1. Ag2GeS3(110) (Cmc2_1)/CuGaSe2(101) (I-42d) heterostructure: ML-r²SCAN+rVV10 with HSE06 band edges conduction-band edge of Ag2GeS3 above that of CuGaSe2 -0.15 eV